These calculated values have been blurred a little, so none is exact

## monoclinic HfO2, Ca on Hf's site next to N on O's site
approximate HSE06 results
remark: the host may rearrange around Ca_Hf–N_O(+5); Ca_Hf–N_O(+5) may not be converged; the host may rearrange around Ca_Hf(0); N_O(+5) may not be converged
fixed-charge binding energy (q = +5): 1.58 eV

## 4H-SiC, V_C defect as a nearest neighbour of Si on the C sublattice
approximate HSE06 results
remark: Si_C–v_C can rearrange into a lower defect
binding energy (attraction positive) for Si_C(0) + v_C(0) → Si_C–v_C(0): 1.47 eV

## cubic BN, Be on the B sublattice as a nearest neighbour of the Be-on-B substitution
approximate HSE06 results
remark: a level of Be_B–Be_B(0) may be missing
binding energy, neutral complex from neutral partners: 0.75 eV

## Hf0.5Zr0.5O2 in hafnia's polar orthorhombic form, with Hf and Zr in alternate (001) planes, complex of a vacant O site and a H_i interstitial
approximate HSE06 results
remark: the atom fills the vacancy
binding energy (positive if they attract) (Fermi level at mid-gap): 0.5 eV

## α-Al2O3, one Zn atom in place of a host Al atom and interstitial H side by side
approximate HSE06 results
defect-pair binding energy for Zn_Al(+1) + H_i(+1) → Zn_Al–H_i(+2): 0.03 eV

## bixbyite Y2O3, Zr occupying one Y site adjacent to Zr substituting for Y
approximate HSE06 results
pair binding energy for a Fermi level at the conduction band's bottom: -0.11 eV

## β-Ga2O3, Si_Ga substitutional defect with the Al_Ga substitutional defect as its nearest neighbour
approximate HSE06 results
binding energy (positive if they attract) (Fermi level at mid-gap): -0.3 eV

## α-quartz SiO2, Mg on Si's site next to Zr on Si's site
approximate HSE06 results
remark: Mg_Si–Zr_Si(0) has rearranged away from the named sites; the host may rearrange around Mg_Si–Zr_Si(0); the host may rearrange around Mg_Si(+1); a lower state of Mg_Si(+1) may be missing
binding energy for E_F pinned at the valence band's top: 0.63 eV

## monoclinic ZrO2, C on the O sublattice in the first coordination shell of Ca substituting for Zr
approximate HSE06 results
binding energy (positive if they attract) (Fermi level at the conduction band's bottom): -1.47 eV

## rutile GeO2 (space group P42/mnm), Si on Ge's site next to interstitial H
approximate HSE06 results
neutral-state association energy: -0.01 eV

## diamond cubic Si, Ga on Si's site next to interstitial C
approximate HSE06 results
equilibrium binding energy at the conduction band's bottom: -0.03 eV

## zinc-blende GaSb, Te substituting for Sb immediately neighbouring the Zn_Ga substitutional defect
approximate HSE06 results
pair binding energy for a Fermi level at the valence band's top: 0.47 eV

## hexagonal GaN, substitutional C on the N site and Sn on the Ga sublattice side by side
approximate HSE06 results
binding energy (positive if they attract) (between neutral defects): 3.19 eV

## zinc-blende ZnSe (space group F-43m), vacancy on the Zn sublattice and an empty Se lattice site side by side
approximate HSE06 results
binding energy of the -2 complex: 0.59 eV

## wurtzite AlN, Si substituting for Al immediately neighbouring one Zr atom in place of a host Al atom
approximate HSE06 results
E_B (neutral): 0.79 eV

## bulk 2H-WSe2, single Ta atom replacing W next to a vacancy on the W sublattice
approximate HSE06 results
binding energy (positive if they attract) (Ta_W(-1) + v_W(0) + h⁺ → Ta_W–v_W(0)): 0.41 eV

## β-Si3N4, P_Si-O_i pair
approximate HSE06 results
binding energy for P_Si(+1) + O_i(0) → P_Si–O_i(+1): -0.11 eV

## sphalerite (ZnS), complex of substitutional Al on the Zn sublattice and a Cl_S substitution
approximate HSE06 results
remark: the host may rearrange around Al_Zn–Cl_S(0)
neutral binding energy: 0.94 eV

## anatase TiO2, first-neighbour pair formed by the N_O substitutional defect and a single Al atom replacing Ti
approximate HSE06 results
defect-pair binding energy for Al_Ti(-1) + N_O(+2) → Al_Ti–N_O(+1): 0.51 eV

## orthorhombic Si2N2O, C_N-V_O pair
approximate HSE06 results
association energy for C_N(0) + v_O(+2) → C_N–v_O(+2): -0.31 eV

## germanium, 1NN complex of substitutional N on the Ge site with a single S atom replacing Ge
approximate HSE06 results
fixed-charge binding energy for N_Ge(0) + S_Ge(+1) → N_Ge–S_Ge(+1): 2.87 eV

## wurtzite ZnO, 1NN complex of one Ga atom in place of a host Zn atom with Cu at a site normally held by Zn
approximate HSE06 results
binding energy evaluated at the conduction band's bottom: 0.72 eV

## hafnon, HfSiO4, first-neighbour pair formed by substitutional N on the O site and an empty O lattice site
approximate HSE06 results
binding energy in the neutral charge state: 1.34 eV

## zinc-blende SiGe (space group F-43m), Sn occupying one Ge site adjacent to a single Ge vacancy, an ordered alloy
approximate HSE06 results
remark: Sn_Ge–v_Ge(-1) can rearrange into a lower defect; Sn_Ge(0) can rearrange into a lower defect; v_Ge(-1) can rearrange into a lower defect
binding energy (positive if they attract) (Sn_Ge(0) + v_Ge(-1) → Sn_Ge–v_Ge(-1)): 0.5 eV

## InGaZnO4 (space group P2/m), Mg_Zn-F_i complex, an ordered alloy
approximate HSE06 results
remark: Mg_Zn–F_i can rearrange into a lower defect; F_i can rearrange into a lower defect
binding energy in the neutral charge state: 0.55 eV

## zinc-blende CdTe, nearest-neighbor pair of a missing Cd atom and a Ga_Cd substitution
approximate HSE06 results
energy released by the reaction Ga_Cd(+1) + v_Cd(-2) → Ga_Cd–v_Cd(-1): 0.55 eV